Mg$_{0.125}$Zn$_{0.875}$Se/Ga$_{0.625}$In$_{0.375}$P heterostructure (substrate: GaAs(110)) | ML-HSE06 + spin-orbit coupling (remark: this method failed a lab check) | valence band discontinuity ΔE$_v$ (positive if higher in Zn$_{0.875}$Mg$_{0.125}$Se): -0.58 eV